Estimates for ideal, clean interfaces

P-3m1 SiTe2 (01-11) deposited on Cmce LaOS (110) was studied in ML-estimated r2SCAN+rVV10 (remark: this method failed a lab check: work of separation), where its W_sep equals 0.54 J/m2.
Within ML-estimated r2SCAN+rVV10, P6/mmm YCu5(11-21) on Pm-3m VTc(110) is found to have a W_sep of 3.67 J/m2.